Estimated by a model fitted to DFT

Within ML-estimated r2SCAN+rVV10, SrHg (100) grown on RuP₂ (101) (remark: this method failed a lab check: work of separation) is found to have a separation work of 2.21 J/m2.
Within ML-estimated r2SCAN+rVV10, Rh (110) grown on Ag₂O₃ (010) (remark: this method failed a lab check: work of separation) is found to have a separation work of 4.28 J/m2.